Nb2Fe2RhO10 (P42/mnm, no. 136)
functional: ML-DFT-PBEsol
electron-phonon resistivity at 300 K: 113 micro-ohm cm

La7YMgAg2N3 (P4/mmm, no. 123)
functional: ML-DFT (r2SCAN)
electron-phonon resistivity at 300 K: 82 micro-ohm cm

AgPd2GaTe2 (P63/mmc, no. 194)
functional: ML-DFT (r2SCAN)
electron-phonon resistivity at 300 K: 49 micro-ohm cm

BaMg3Zn2 (C2/m)
functional: ML-DFT-PBEsol
electron-phonon resistivity at 300 K: 38 micro-ohm cm

MoTc4Si3 (R-3m)
functional: ML-PBEsol with spin–orbit coupling
electron-phonon resistivity at 300 K: 35 micro-ohm cm

NiPt2Zn (I4/mmm, no. 139)
functional: ML-DFT (r2SCAN)
electron-phonon resistivity at 300 K: 8 micro-ohm cm

Zr2Co6B (Fm-3m, no. 225)
functional: ML-DFT (r2SCAN)
electron-phonon resistivity at 300 K: 24 micro-ohm cm

Fe14ZnGe (Cmmm, no. 65)
functional: ML-DFT (r2SCAN)
electron-phonon resistivity at 300 K: 22 micro-ohm cm

Co14BIr3Pt3 (Pm, no. 6)
functional: ML-DFT (r2SCAN)
electron-phonon resistivity at 300 K: 26 micro-ohm cm

MnFeRhGe (Pmn21, no. 31)
functional: ML-DFT (r2SCAN)
electron-phonon resistivity at 300 K: 66 micro-ohm cm

Hf4InSnB2 (P-6m2, no. 187)
functional: ML-DFT (r2SCAN)
electron-phonon resistivity at 300 K: 18 micro-ohm cm

V15WFe4 (P4/mmm, no. 123)
functional: ML-DFT (r2SCAN)
electron-phonon resistivity at 300 K: 20 micro-ohm cm

MnCo17Ir2Pt4 (Pnnm, no. 58)
functional: ML-DFT (r2SCAN)
electron-phonon resistivity at 300 K: 15 micro-ohm cm

Mg2Zr4Ti (P-42c, no. 112)
functional: ML-DFT-PBEsol
electron-phonon resistivity at 300 K: 116 micro-ohm cm

TaNbSe3 (P21/m, no. 11)
functional: ML-DFT-PBEsol
electron-phonon resistivity at 300 K: 155 micro-ohm cm

Sc3Ni7B2 (Cmmm)
functional: ML-DFT (r2SCAN)
electron-phonon resistivity at 300 K: 29 micro-ohm cm

AgSi31 (Cm, no. 8)
functional: ML-DFT (r2SCAN)
electron-phonon resistivity at 300 K: 73 micro-ohm cm

BaPd2SnAs (I4/mmm, no. 139)
functional: ML-DFT (r2SCAN)
electron-phonon resistivity at 300 K: 26 micro-ohm cm

MgGaSnS4 (Imma, no. 74)
functional: ML-DFT (r2SCAN)
electron-phonon resistivity at 300 K: 73 micro-ohm cm

Zr2O (P-3m1)
functional: ML-DFT (r2SCAN)
electron-phonon resistivity at 300 K: 24 micro-ohm cm

TiRu2O7 (P21212, no. 18)
functional: ML-DFT (r2SCAN)
electron-phonon resistivity at 300 K: 79 micro-ohm cm

BaSr3Ni (I4mm, no. 107)
functional: ML-DFT (r2SCAN)
electron-phonon resistivity at 300 K: 49 micro-ohm cm

Sr2NiGe3 (P6/mmm, no. 191)
functional: ML-DFT (r2SCAN)
electron-phonon resistivity at 300 K: 35 micro-ohm cm

CaPdPb (P-62m, no. 189)
functional: ML-PBEsol with spin–orbit coupling
electron-phonon resistivity at 300 K: 42 micro-ohm cm

Ag2O (P4/nmm, no. 129)
functional: ML-PBEsol with spin–orbit coupling
electron-phonon resistivity at 300 K: 38 micro-ohm cm

FePt3 (C2/m, no. 12)
functional: ML-DFT-PBEsol
electron-phonon resistivity at 300 K: 12 micro-ohm cm

Sc4ON3 (Pm-3m)
functional: ML-DFT (r2SCAN)
electron-phonon resistivity at 300 K: 12 micro-ohm cm

Gd2PdP2 (P63/mmc, no. 194)
functional: ML-DFT (r2SCAN)
electron-phonon resistivity at 300 K: 54 micro-ohm cm

Ba3Ca2Hf2Ta (I4/mmm, no. 139)
functional: ML-DFT (r2SCAN)
electron-phonon resistivity at 300 K: 84 micro-ohm cm

NB2 (P6/mmm, no. 191)
functional: ML-DFT (r2SCAN)
electron-phonon resistivity at 300 K: 8 micro-ohm cm

CoSi2Rh (P21/c, no. 14)
functional: ML-DFT (r2SCAN)
electron-phonon resistivity at 300 K: 30 micro-ohm cm

BaPd5Cs3 (Cmcm)
functional: ML-DFT (r2SCAN)
electron-phonon resistivity at 300 K: 67 micro-ohm cm